# Estimates from a network trained on simulations for materials that may not exist (not simulated directly)

With ML-r2SCAN, we obtain for BaO3Zn2 (space group Immm, No. 71) a frequency of the highest longitudinal optical (LO) mode at the Γ point of 594 cm-1.
With ML-r²SCAN+U, we obtain for MoO6P2 (space group P1, No. 1) a frequency of the highest longitudinal optical (LO) mode at the Γ point of 1250 cm-1.
Calculations on AcAlS3 (space group Pnma, No. 62) with ML-r²SCAN+rVV10 yield a frequency of the highest longitudinal optical (LO) mode at the Γ point of 435 cm-1.
Calculations on CuGeS7Sm3 (space group P63, No. 173) with ML-r²SCAN+rVV10 yield a frequency of the highest longitudinal optical (LO) mode at the Γ point of 439 cm-1.